Values estimated by a neural network (not calculations)

Q: What does ML-r2SCAN+rVV10 give for orthorhombic Ba2SnSb2 in No. 36?
A: The mean electron effective mass is 0.33 m_e.